an ML model of a dielectric-dependent hybrid with spin–orbit coupling predicts that the β-Al0.5In0.25Ga1.25O3–β-Al0.75In0.25GaO3 heterointerface, (010) orientation, at the in-plane lattice constant of β-AlGaO3 (remark: this method failed a lab check) has a hole barrier from the first layer into the second of 0.10 eV.
an ML model of a dielectric-dependent hybrid with spin–orbit coupling predicts that the YScO3–Ca0.5Pb0.5Sn0.5Ti0.5O3 heterointerface, (001) orientation, at the in-plane lattice constant of CaTiO3 (remark: this method failed a lab check) has a hole barrier from the first layer into the second of -1.17 eV.
an ML model of a dielectric-dependent hybrid with spin–orbit coupling predicts that the SrGeO3–Na0.5Ag0.5TaO3 heterointerface, (001) orientation, at the in-plane lattice constant of CaTi0.75Ge0.25O3 (remark: this method failed a lab check) has a hole barrier from the first layer into the second of -0.72 eV.
an ML model of a dielectric-dependent hybrid with spin–orbit coupling gives BaTiO3/Sr0.5Pb0.5Hf0.75Ti0.25O3 on BaTiO3(001) (remark: this method failed a lab check) a hole barrier from the first layer into the second of -0.65 eV.
an ML model of a dielectric-dependent hybrid with spin–orbit coupling predicts that the BiScO3–PbTiO3 heterointerface, (001) orientation, at the in-plane lattice constant of LSAT (remark: this method failed a lab check) has a hole barrier from the first layer into the second of -0.18 eV.
an ML model of a dielectric-dependent hybrid with spin–orbit coupling gives Ba0.5Sr0.5Sn0.25Ti0.75O3/BaTiO3 on PrScO3(001) (remark: this method failed a lab check) a hole barrier from the first layer into the second of -0.24 eV.
an ML model of a dielectric-dependent hybrid with spin–orbit coupling gives KTa0.5Nb0.5O3/BiGa0.5In0.5O3 on YAl0.5Sc0.5O3(001) (remark: this method failed a lab check) a hole barrier from the first layer into the second of -1.00 eV.
an ML model of a dielectric-dependent hybrid with spin–orbit coupling gives the Na0.5Ag0.5SbO3–CaSnO3 heterointerface, (001) orientation, at the in-plane lattice constant of BaSnO3 (remark: this method failed a lab check) a hole barrier from the first layer into the second of 1.15 eV.